Estimates, from a fitted model

# ML-estimated a-axis lattice constant [Angstrom]
Cd0.7Mg0.3Se (P63mc, No. 186) 4.341
LiRb2InCl6 (R-3m) 8.12
Ho2Pt2O7 pyrochlore 9.94
YP2H5O7 (P63mc) 8.01
Ba3HoRhO6 (R-3c, No. 167) 10.20
Au3Ir4Ga4 (I-43m, No. 217) 6.70
DyRhPb (P-62m) 7.53
AgAl(SO4)2 (P-3, No. 147) 5.952
K2Be3SnP4 (I4/mmm, No. 139) 4.118
LiLaGe (F-43m) 6.065
TaAu (Pm-3m, No. 221) 3.165
Na2HfTeO6 (R3) 6.051